Predictions of a model fitted to DFT for possibly hypothetical materials:

Compound	Space group	Case	Theory	Remark	Conduction band minimum below the vacuum level [eV]
monoclinic CaMnZnSnF12 (001)	P21/m, #11	from the bulk band edges	ML-HSE06	-	6.7
rhombohedral DyBO3 (01-12)	R-3c, #167	from the bulk band edges	ML-HSE06	4f levels left out	1.0
Ba2OTe	P4/nmm	(100) surface, from the bulk band edges	ML-r2SCAN+rVV10	-	1.8
Sr2FeNbO6	Fm-3m	(100) surface, from the bulk band edges	ML-r2SCAN+U	-	2.5
Hg2Mo5O16	P2/c	(010) surface, from the bulk band edges	ML-r2SCAN	-	5.2
TmFe2O4Br	P4/mmm	(111) surface, from the bulk band edges	ML-HSE06	4f levels left out	4.2
monoclinic NaTlCeS3 (001)	P21/m, #11	from the bulk band edges	ML-HSE06	-	3.7
orthorhombic K3AuPb4 (010)	Pmmn, #59	from the bulk band edges	ML-r2SCAN	-	2.1